ML-r2SCAN meta-GGA predicts that AuAl2 on InP(001) has an interface energy E_int of 0.75 J m⁻².
ML-r2SCAN meta-GGA gives LaSi on c-BN(001) an interface energy E_int of 3.00 J m⁻².
ML-r2SCAN meta-GGA gives the Rh3Te2/6H-SiC(0001) metal-semiconductor junction an interface energy E_int of 0.69 J m⁻².
ML-r2SCAN meta-GGA gives the ZrIr3/CdTe(001) metal-semiconductor junction an interface energy E_int of 0.92 J m⁻².
ML-r2SCAN meta-GGA gives YIr on GaN(000-1) an interface energy E_int of 0.97 J m⁻².
ML-r2SCAN meta-GGA gives the Zr3Si2/diamond(111) metal-semiconductor junction an interface energy E_int of 3.18 J m⁻².
ML-r2SCAN meta-GGA gives LaPd3 on Si(001), with segregated Be an interface energy E_int of 0.02 J m⁻².
ML-r2SCAN meta-GGA predicts that PdSi on InGaAs2(001) has an interface energy E_int of 0.70 J m⁻².
ML-r2SCAN meta-GGA gives the Ni2Ga3/BP(001) metal-semiconductor junction an interface energy E_int of 1.37 J m⁻².
ML-r2SCAN meta-GGA gives Zr2Pd on ZnSe(001) an interface energy E_int of -0.24 J m⁻².
ML-r2SCAN meta-GGA predicts that the TiP/Si(110) metal-semiconductor junction has an interface energy E_int of 1.45 J m⁻².
ML-r2SCAN meta-GGA predicts that the CoSi/ZnO(0001) metal-semiconductor junction has an interface energy E_int of 0.86 J m⁻².
ML-r2SCAN meta-GGA gives the HfN/ZnSe(001) metal-semiconductor junction an interface energy E_int of 0.59 J m⁻².
ML-r2SCAN meta-GGA predicts that the ZrN/CdZnTe2(110) metal-semiconductor junction has an interface energy E_int of 1.23 J m⁻².
ML-r2SCAN meta-GGA predicts that the Ti3SiC2/Cd2SeTe(001) metal-semiconductor junction has an interface energy E_int of -1.31 J m⁻².
ML-r2SCAN meta-GGA gives the YH2/CdTe(110) metal-semiconductor junction an interface energy E_int of -0.27 J m⁻².
ML-r2SCAN meta-GGA predicts that PtCoO2 on 6H-SiC(000-1) has an interface energy E_int of -3.66 J m⁻².
ML-r2SCAN meta-GGA predicts that the MoNi3/F-terminated diamond(001) metal-semiconductor junction has an interface energy E_int of -1.66 J m⁻².
ML-r2SCAN meta-GGA predicts that Mo2B on GaSb(110) has an interface energy E_int of 1.49 J m⁻².
ML-r2SCAN meta-GGA gives the ZrOs2/AlGaN2(10-10) metal-semiconductor junction an interface energy E_int of 1.12 J m⁻².
ML-r2SCAN meta-GGA predicts that the Ru/c-BN(001) metal-semiconductor junction has an interface energy E_int of 4.86 J m⁻².
ML-r2SCAN meta-GGA predicts that the YC2/Ga2AsP(001) metal-semiconductor junction has an interface energy E_int of -0.24 J m⁻².
ML-r2SCAN meta-GGA gives PtSn on ZnO(10-10) an interface energy E_int of 1.25 J m⁻².
ML-r2SCAN meta-GGA predicts that the Zr5Si3/InP(110) metal-semiconductor junction has an interface energy E_int of -0.07 J m⁻².